# Machine-learning estimates for known or invented materials (not simulated directly)

formula  space group  system  functional  remark  result
orthorhombic Cu₂ZnHgO₄  #31  Cu_Zn + Zn_Cu antisite pair, charge: 0  ML-r2SCAN  -  energy to exchange two nearby atoms 0.4 eV
YMnRuSi2  I-4m2  -  ML-PBEsol  -  resistivity at 300 K 27 μΩ cm
ScHfP2  R-3m  -  ML-r2SCAN  -  predicted band gap 0.0 eV
tetragonal MgZrSnO₄  #139  -  ML-r2SCAN+rVV10  -  hole mass 0.8 m_e
triclinic Pb₂(HF₂)(SbF₆)F₂  #2  (111) surface plane, from the bulk band edges  ML-HSE06  -  ionization potential 9.1 eV
rhombohedral Na₆Pb₃P₄S₁₆  #160  -  an ML model of an optimally tuned hybrid with spin-orbit coupling  -  predicted band gap 3.5 eV
orthorhombic Sc₂MgGeO₆  #26  -  ML-r2SCAN  -  shear modulus 75 GPa
a-Ca₀.₇Dy₀.₃O₁.₁₅/GaN interface  -  -  ML-r2SCAN with hybrid band edges  a learned potential made the glass; this method failed a lab check; 4f levels left out  electron barrier 1.1 eV
Hg3ZnSe4  I-42m  -  ML-r2SCAN  -  predicted band gap 0.0 eV
Ir₃Ag/a-ZrO₂, with 2 interfacial O atoms per nm²  -  -  ML-r2SCAN  a learned potential made the glass  unrelaxed work of separation 2.0 J/m²
amorphous Si₀.₈₉K₀.₁₁Ox  -  -  ML-r2SCAN  a learned potential made the glass  static dielectric constant 4.5
cubic Ir  #229  dilute limit of La doping  ML-r2SCAN  -  heat of solution from its element 1.6 eV
Sr6In16CuAgBi24O16  R-3m  -  ML-r2SCAN  -  formation energy -1.0 eV per atom
corundum-structured Al₂O₃(0001) covered by Sr(111)  -  -  ML-r2SCAN+rVV10  this method failed a lab check  work of separation 1.5 J/m²
Sn2B2S5O12  Immm  -  ML-r2SCAN  -  predicted band gap 2.8 eV
KC4O3N2H4I  P21/c  -  ML-r2SCAN  -  mean electron effective mass 8 electron masses
P6/mmm LaCu2(10-10) on I-42d CuAlTe2(001)  -  -  ML-r2SCAN+rVV10 with HSE06 band edges  this method failed a lab check  electron barrier 1.4 eV
amorphous Zr₀.₅₁Te₀.₃₇Se₀.₁₂  -  -  ML-r2SCAN+rVV10  a learned potential made the glass  Young's modulus 60 GPa
amorphous Se₀.₄₆Ge₀.₃Te₀.₂₄  -  -  ML-r2SCAN with HSE06's shift  a learned potential made the glass; this method failed a lab check  predicted Tauc gap 1.1 eV
trigonal Fe₃Ti₂Nb  #164  (10-13) surface plane  ML-r2SCAN  -  work function 3.9 eV
monoclinic CaY₃Sc₃CuAg₆Au₁₈  #12  -  ML-r2SCAN  -  bulk modulus 111 GPa
FeAl3  Cmcm  -  ML-r2SCAN  -  resistivity at 300 K 46 μΩ cm
orthorhombic La₆Zn₅Bi  #65  -  ML-PBEsol with spin–orbit coupling  -  resistivity at 300 K 125 μΩ cm
SrCuRhS3  P-31m  (11-20) surface, from the bulk band edges  ML-HSE06  -  ionization potential 5.0 eV
LiAl2Te3I  Cm  -  ML-HSE06  -  predicted band gap 2.6 eV
Zn15Ga12Sn3IrRh2  I4/mmm  (110) surface  ML-r2SCAN  -  surface energy 0.8 J/m²
monoclinic Ho₃Au₆Sn₅  #8  (001) surface plane  ML-r2SCAN+rVV10  -  surface energy 1.0 J/m²
K4MgBi5Te6As  Pm  Cr on Bi's site  ML-HSE06  further charges may be stable  transition level above valence band (0/-1) 0.5 eV
orthorhombic PbAlO₂(SeO₃)F  #61  V_O  ML-DD-RSH-CAM  further charges may be stable  transition level above valence band (+1/0) 2.8 eV
tetragonal AuMo₂Te₄  #123  -  ML-PBEsol  -  resistivity at 300 K 123 μΩ cm
Al-ended AlB₂(0001) covered by Rh(111)  -  -  ML-r2SCAN+rVV10  this method failed a lab check  work of separation 4.7 J/m²
AlCuIr2  P4/mmm  (103) surface  an ML model of the study of adsorption in HSE06+D4 (starting from r2SCAN's structures)  -  adsorption energy of H by HSE06+D4 -1.0 eV